Approximate values from a learned model for materials that may not exist:

With ML-r2SCAN+rVV10, we obtain for a-Al0.52Hf0.41Zr0.05Si0.02ON0.49 (remark: a learned potential made the glass) a Young's modulus E of 165 GPa.
With ML-r2SCAN+rVV10, we obtain for a-Li2O–B2O3–ZnO–SiO2 (28 mol% Li2O, 23.5 mol% B2O3, 43.9 mol% ZnO, 4.5 mol% SiO2) (remark: a learned potential made the glass) a Young's modulus E of 68 GPa.
With ML-r2SCAN+rVV10, we obtain for amorphous Cr16Se84 (remark: a learned potential made the glass) a Young's modulus E of 16.6 GPa.
With ML-r2SCAN+rVV10, we obtain for a-Ta2O5–BaO–Ga2O3 (58.6 mol% Ta2O5, 27.6 mol% BaO, 13.8 mol% Ga2O3) (remark: a learned potential made the glass) a Young's modulus E of 78 GPa.
Calculations on a-Si0.65Al0.22B0.13O0.91N0.61 with ML-r2SCAN+rVV10 (remark: a learned potential made the glass) yield a Young's modulus E of 137 GPa.
Calculations on a-La0.79Ca0.21O0.56N0.56 with ML-r2SCAN+rVV10 (remark: a learned potential made the glass) yield a Young's modulus E of 62 GPa.
With ML-r2SCAN+rVV10, we obtain for a-Ba31Te16S53 (at.%) (remark: a learned potential made the glass) a Young's modulus E of 26.1 GPa.
With ML-r2SCAN+rVV10, we obtain for a-Al2O3–B2O3–GeO2–P2O5 (32.2 mol% Al2O3, 25.6 mol% B2O3, 34.7 mol% GeO2, 7.4 mol% P2O5) (remark: a learned potential made the glass) a Young's modulus E of 68 GPa.
Calculations on a-Ge18As5Te36Se41 (at.%) with ML-r2SCAN+rVV10 (remark: a learned potential made the glass) yield a Young's modulus E of 16.3 GPa.
With ML-r²SCAN, we obtain for Ni77Fe11B12 amorphous alloy (at.%) (remark: a learned potential made the glass; the modulus is about 15% above a fully relaxed glass's) a Young's modulus E of 129 GPa.
With ML-r2SCAN+rVV10, we obtain for amorphous Ge11Se50Te33Sn6 (remark: a learned potential made the glass) a Young's modulus E of 17.0 GPa.
With ML-r2SCAN+rVV10, we obtain for a-Sn10Ge40Sb12Te38 (at.%) (remark: a learned potential made the glass) a Young's modulus E of 34.2 GPa.
With ML-r2SCAN+rVV10, we obtain for amorphous Hf60Te40 oxynitride with 38% N (remark: a learned potential made the glass) a Young's modulus E of 106 GPa.
With ML-r2SCAN+rVV10, we obtain for a-ZnO–WO3 (69 mol% ZnO, 31 mol% WO3) (remark: a learned potential made the glass) a Young's modulus E of 60 GPa.
With ML-r2SCAN+rVV10, we obtain for a-ZnO–HfO2–In2O3–SnO2 (44.8 mol% ZnO, 35.6 mol% HfO2, 14.9 mol% In2O3, 4.6 mol% SnO2) (remark: a learned potential made the glass) a Young's modulus E of 114 GPa.
With ML-r2SCAN+rVV10, we obtain for a-As15Sb16Se69 (at.%) (remark: a learned potential made the glass) a Young's modulus E of 16.4 GPa.